Surrogate-model predictions for real and hypothetical materials (not calculations).

Compound  Space group  System  Method  Remark  Result
Zr2Ge3  Cmce  (010) surface  ML-DFT (r2SCAN)  -  E_surf 1.26 J/m2
melt-quenched amorphous germanium-antimony-tellurium (11 at.% Ge, 34 at.% Sb and 55 at.% Te)  -  -  ML-r2SCAN+D3  a learned potential made the glass  E_form 0.02 eV per atom